Surrogate-model predictions

[ML-r²SCAN+rVV10] Pm-3m RbMnF3(100) on Fd-3m ZnCr2O4(100): ideal work of separation = 1.44 J/m^2
[ML-r²SCAN+rVV10] Sc(0001)/MnP-type NiSi(210) interface (remark: this method has passed no lab check, and failed one on pairs that react): ideal work of separation = 3.79 J/m^2
[ML-r²SCAN+rVV10] Pnma Nb2C(100) on Pm-3m ZrIr3(100): ideal work of separation = 4.64 J/m^2
[ML-r²SCAN+rVV10] Pd7Se2(001) deposited on CsAgO(110) (remark: this method failed a lab check: work of separation): ideal work of separation = 0.84 J/m^2
[ML-r²SCAN+rVV10] I4/mcm Nb5Ge3(211) on Fm-3m SrO(100) (remark: this method failed a lab check: work of separation): ideal work of separation = 1.19 J/m^2
[ML-r²SCAN+rVV10] Ti2O(01-11) deposited on Sb2Te(0001): ideal work of separation = 1.65 J/m^2
[ML-r²SCAN+rVV10] YCuO2(11-22) deposited on cubic GeTe(100): ideal work of separation = 0.73 J/m^2
[ML-r²SCAN+rVV10] Rh2P(110) deposited on Ca3GeO(121) (remark: this method failed a lab check: work of separation): ideal work of separation = 1.94 J/m^2